These calculated values have been blurred a little, so none is exact

Q: What does approximate HSE06 give for a nearest-neighbor V<sub>O</sub>–Hf<sub>Ga</sub> pair in beta-gallium oxide (remark: at or just beyond a band edge in HSE06)?
A: The transition level above valence band (+1/0) is 4.12 eV.

Q: What does approximate HSE06 give for a nearest-neighbor Zr<sub>Hf</sub>–S<sub>O</sub> pair in baddeleyite-type hafnium oxide?
A: The binding energy (positive if they attract) (S_O(0) + Zr_Hf(0) → S_O–Zr_Hf(0)) is 0.26 eV.

Task: estimate the approximate HSE06 result for a nearest-neighbor Zr<sub>Al</sub>–Y<sub>Al</sub> pair in corundum (alumina) (remark: some electrons of Y_Al–Zr_Al(-3) may be the host's own).
Answer: binding energy (positive if they attract) (Fermi level at the conduction band's bottom) 1.07 eV

Task: estimate the approximate HSE06 result for a nearest-neighbor Zn<sub>Si</sub>–As<sub>Si</sub> pair in diamond cubic silicon (No. 227).
Answer: transition level above valence band (0/-1) 0.37 eV